Calculated results with some random noise added

## monoclinic HfO2, Ca on the Hf sublattice immediately neighbouring Al substituting for Hf
approximate HSE06 results
remark: the host may rearrange around Al_Hf–Ca_Hf(-1); the host may rearrange around Ca_Hf(0)
defect-pair binding energy for Al_Hf(-1) + Ca_Hf(0) → Al_Hf–Ca_Hf(-1): 1.01 eV